Machine-learning estimates, not calculations

[surrogate r2SCAN+rVV10] P-4m2 AlInP2(100) [zincblende (110)] covered by Fd-3m ZnCr2O4(100): W_sep = 2.09 J m⁻²
[surrogate r2SCAN+rVV10] W(110) coating on Sr-terminated cubic perovskite-type SrMoO3(001) (remark: this method has passed no lab check, and failed one on pairs that react): W_sep = 1.43 J m⁻²
[surrogate r2SCAN+rVV10] Pnma Co2Si(100) covered by Pnma NiSi(001): W_sep = 4.29 J m⁻²
[surrogate r2SCAN+rVV10] Y(0001) coating on α-MoB-type MoB(110) (remark: this method has passed no lab check, and failed one on pairs that react): W_sep = 3.45 J m⁻²
[surrogate r2SCAN+rVV10] Fm-3m YSe(100) covered by Pm-3m LuMg(100): W_sep = 1.4 J m⁻²
[surrogate r2SCAN+rVV10] I4/mmm La2O2Te(101) covered by Immm K2PtS2(011): W_sep = 0.53 J m⁻²
[surrogate r2SCAN+rVV10] Fd-3m TiW(100) [bcc (100)] covered by Fm-3m Al(111): W_sep = 3.65 J m⁻²
[surrogate r2SCAN+rVV10] P6_3/mmc PtSn(10-10) covered by Pm-3m ScRh3(100): W_sep = 3 J m⁻²
[surrogate r2SCAN+rVV10] Cu3Au(111) coating on HfO2(001) (baddeleyite type) (remark: this method failed a lab check: a work of adhesion's change between two substrates): W_sep = 0.91 J m⁻²
[surrogate r2SCAN+rVV10] Pnma CaZrO3(001) covered by Im-3m Mo(100) (remark: this method failed a lab check: work of separation): W_sep = 2.34 J m⁻²
[surrogate r2SCAN+rVV10] P-43m Cu3NbS4(100) covered by I4/m Hf5Te4(110) (remark: this method failed a lab check: work of separation): W_sep = 0.98 J m⁻²
[surrogate r2SCAN+rVV10] P6_3/mcm Y5Si3(10-10) covered by P6_3/mmc TaS2(0001): W_sep = 2.78 J m⁻²
[surrogate r2SCAN+rVV10] Ru(0001) on ReO3(110) (rhenium trioxide structure) (remark: this method has passed no lab check, and failed one on pairs that react): W_sep = 1.3 J m⁻²
[surrogate r2SCAN+rVV10] Pd(111) coating on Hf-terminated aluminium diboride-type HfB2(0001) (remark: this method has passed no lab check, and failed one on pairs that react): W_sep = 5.7 J m⁻²
[surrogate r2SCAN+rVV10] P4_2/mnm SnO2(101) covered by P6_3/mmc Ti3Al(0001) (remark: this method failed a lab check: work of separation): W_sep = 5.37 J m⁻²
[surrogate r2SCAN+rVV10] Fm-3m SrF2(110) covered by I4/mmm MoSi2(101) (remark: this method failed a lab check: work of separation): W_sep = 0.65 J m⁻²
[surrogate r2SCAN+rVV10] P6_3/mmc Ti2GaC(0001) covered by Fm-3m ScB12(110): W_sep = 5.61 J m⁻²
[surrogate r2SCAN+rVV10] F-43m NdPdBi(110) covered by Pm-3m YZn(110) (remark: this method failed a lab check: work of separation): W_sep = 2.1 J m⁻²
[surrogate r2SCAN+rVV10] Fm-3m CdF2(111) covered by Fm-3m Tl2PtCl6(111): W_sep = 0.36 J m⁻²
[surrogate r2SCAN+rVV10] Au(111) on YB-ended YB2(11−21) (aluminium diboride structure) (remark: this method has passed no lab check, and failed one on pairs that react): W_sep = 2.48 J m⁻²
[surrogate r2SCAN+rVV10] C2/c Pd5B2(100) on P42/n Hf3Ge(110): W_sep = 4.56 J m⁻²
[surrogate r2SCAN+rVV10] Fm-3m GdSb(100) covered by P-3m1 Ag2F(10-10): W_sep = 1.93 J m⁻²
[surrogate r2SCAN+rVV10] P-3m1 Sc2C(0001) covered by Fd-3m YNi2(111): W_sep = 2.43 J m⁻²
[surrogate r2SCAN+rVV10] P4/nmm SrHBr(001) covered by P-6m2 MoP(10-11) (remark: this method failed a lab check: work of separation): W_sep = 0.7 J m⁻²